- ZrNi3 on 3C-SiC(110): ML-r²SCAN with HSE06 band edges (remark: this method failed a lab check) ΦBn 0.6 eV
- ScIn3 (space group Pm-3m): ML-DFT-r2SCAN bulk resistivity at room temperature 15 μΩ cm
- Ru-Ag-Zn compound RuAgZn2 (space group P-42m, No. 111), (001)-oriented surface: ML-DFT-r2SCAN surface formation energy 1.2 J m-2
- SnCdAg2Se2S2 (space group Fmm2, No. 42), vacant silver site: ML-DFT-HSE06 (remark: further charges may be stable) (−/0) charge transition level above the VBM 0.0 eV